Machine-learning estimates, not calculations

hexagonal Tc(10-11)/monoclinic MoO<sub>2</sub>(10-1) interface by ML-estimated r2SCAN+rVV10 => W<sub>sep</sub> 3.31 J m⁻²
tetragonal Sn(110)/tetragonal GeO<sub>2</sub>(100) interface by ML-estimated r2SCAN+rVV10 (remark: this method failed a lab check: work of separation) => W<sub>sep</sub> 0.4 J m⁻²
Fddd RuGa2(010) on P42/mnm SnO2(101) by ML-estimated r2SCAN+rVV10 => W<sub>sep</sub> 1.72 J m⁻²
cubic Ca(100)/cubic HfW<sub>2</sub>(100) interface by ML-estimated r2SCAN+rVV10 => W<sub>sep</sub> 2.55 J m⁻²
Pmmn RuB2(001) on Fddd RuGa2(001) by ML-estimated r2SCAN+rVV10 (remark: this method failed a lab check: work of separation) => W<sub>sep</sub> 3.52 J m⁻²
Pm-3m LaSn3(111) on Pmmm KAuO2(001) by ML-estimated r2SCAN+rVV10 (remark: this method failed a lab check: work of separation) => W<sub>sep</sub> 0.27 J m⁻²
monoclinic Cu<sub>2</sub>GeSe<sub>3</sub>(010)/cubic Ca<sub>3</sub>SnO(110) interface by ML-estimated r2SCAN+rVV10 => W<sub>sep</sub> 1.53 J m⁻²
monoclinic NbAs<sub>2</sub>(10-1)/face-centered cubic Ag(111) interface by ML-estimated r2SCAN+rVV10 => W<sub>sep</sub> 1.51 J m⁻²
Sn(100) deposited on OsO<sub>2</sub>(101) (rutile type) by ML-estimated r2SCAN+rVV10 (remark: this method has passed no lab check, and failed one on pairs that react) => W<sub>sep</sub> 1.33 J m⁻²
B35 CoSn(0001)/trigonal SrMg<sub>2</sub>As<sub>2</sub>(0001) interface by ML-estimated r2SCAN+rVV10 (remark: this method failed a lab check: work of separation) => W<sub>sep</sub> 1.44 J m⁻²
hexagonal Tc(0001)/cubic Laves phase HfMo<sub>2</sub>(100) interface by ML-estimated r2SCAN+rVV10 => W<sub>sep</sub> 4.86 J m⁻²
cubic ZrRh<sub>3</sub>(111)/trigonal TiTe<sub>2</sub>(0001) interface by ML-estimated r2SCAN+rVV10 => W<sub>sep</sub> 1.91 J m⁻²
cubic BaMoO<sub>3</sub>(100)/cubic FeNi<sub>3</sub>(100) interface by ML-estimated r2SCAN+rVV10 => W<sub>sep</sub> 3.02 J m⁻²
P42/mnm RuO2(100) on F-43m CuBr(110) by ML-estimated r2SCAN+rVV10 (remark: this method failed a lab check: work of separation) => W<sub>sep</sub> 0.67 J m⁻²
P42/mnm MgSb2O6(001) on Fm-3m CaO(100) by ML-estimated r2SCAN+rVV10 => W<sub>sep</sub> 1.79 J m⁻²
cubic BeS(111)A/rhombohedral Bi<sub>2</sub>Se<sub>3</sub>(0001) interface by ML-estimated r2SCAN+rVV10 => W<sub>sep</sub> 0.28 J m⁻²